Machine-learning estimates, not calculations

| Compound | Symmetry | System | Theory | Remark | Result |
|---|---|---|---|---|---|
| wurtzite AlN | - | nearest-neighbour pair of the Fe_i defect and the Si_Al substitutional defect | estimated HSE06 | shallow levels aren't counted | +2/+1 thermodynamic level (from VBM) 2.71 eV |
| silicon | - | Co atom at an interstitial site beside a Te_Si substitution | ML-predicted HSE06 | shallow levels aren't counted | +1/0 thermodynamic level (from VBM) 1.1 eV |
| germanium | - | B_Ge-C_i pair | ML-predicted HSE06 | shallow levels aren't counted | transition level above valence band (0/-1) 0.52 eV |
| cubic Sc2O3 | - | N on O's site next to interstitial Cr | surrogate HSE06 | shallow levels aren't counted | ε(+7/+5) − E_V 0.64 eV |
| fluorite CeO2 | - | F_i defect in the first coordination shell of the P-on-O substitution | ML-HSE06 | shallow levels aren't counted | transition level above valence band (+2/0) 2.07 eV |
| wurtzite ZnO | - | nearest-neighbour configuration of a vacant Zn site and Mo substituting for Zn | surrogate HSE06 | shallow levels aren't counted | transition level above valence band (+1/0) 1.48 eV |
| bixbyite In2O3 | Ia-3 | C_O substitutional defect directly beside N at an interstitial site | ML-predicted HSE06 | shallow levels aren't counted | ε(+3/+1) − E_V 2.57 eV |
| wurtzite GaN | P63mc | Ti atom occupying a Ga site beside an As atom occupying a Ga site | ML-estimated HSE06 | shallow levels aren't counted | +1/0 charge-state transition energy above the VBM 2.82 eV |